Estimates for ideal, clean interfaces

Compound; Method; Remark; Result
NbO(110)/CaB2O4(001) interface; estimated r²SCAN+rVV10; this method failed a lab check: work of separation; interface separation energy 1.2 J m⁻²
Y4C5(010)/K(110) interface; estimated r²SCAN+rVV10; -; interface separation energy 0.8 J m⁻²
Mo(110) on top of Si-ended X1 oxyorthosilicate-structured La2SiO5(010); estimated r²SCAN+rVV10; this method failed a lab check: a work of adhesion's change between two substrates; work of interfacial separation per unit area 1.4 J m⁻²
BaZrN2(001)/AgBr(100) interface; estimated r²SCAN+rVV10; -; interface separation energy 1 J m⁻²
cubic C(110)/trigonal GeO2(01-11) interface; estimated r²SCAN+rVV10; -; interface separation energy 1.5 J m⁻²
TaIr3(111)/Zr(0001) interface; estimated r²SCAN+rVV10; -; interface separation energy 5.3 J m⁻²
Rb2CaH4(001)/ZnSe2(100) interface; estimated r²SCAN+rVV10; -; interface separation energy 0.3 J m⁻²
P63/mmc Ti3Al(20-21) on Pnma IrGe(011); estimated r²SCAN+rVV10; -; interface separation energy 3.9 J m⁻²